Surrogate-model predictions for real and hypothetical materials (not simulated directly).

Y2PtCu3N4 [P-4m2] was studied in ML-r²SCAN, where its plasma frequency equals 3.25 eV.
Within ML-r²SCAN, CsIrTeO6 [P-1, No. 2] is found to have an estimated bandgap of 0.34 eV.
amorphous Sc0.8Nb0.2O1.7 on monolayer MoS2 was studied in ML-r²SCAN with hybrid band edges (remark: a learned potential made the glass; this method failed a lab check), where its conduction band offset (CBO, Sc0.8Nb0.2O1.7 relative to MoS2) equals 2.00 eV.
Within ML-r²SCAN, Th3NbAl2V5Fe3 [P31m] is found to have a plasma frequency of 1.97 eV.
Mn at the Sb position in Sr2YSbO6 [P2_1/c, No. 14] (defect formation energy minimized over growth conditions) was studied in ML-r²SCAN with HSE06 band edges (remark: further charges may be stable), where its formation energy (EF = Eg/2) equals 0.07 eV.
In2VO5 [P-1, No. 2] was studied in ML-r²SCAN+U, where its estimated bandgap equals 0.90 eV.
Within ML-r²SCAN, LiCa2NS [Pm, No. 6] is found to have a hole mass of 1.79 m0.
a CaCu3Ni4Ba12(1 1 2) slab [Pmmm, No. 47] was studied in ML-r²SCAN, where its surface energy equals 0.36 J/m².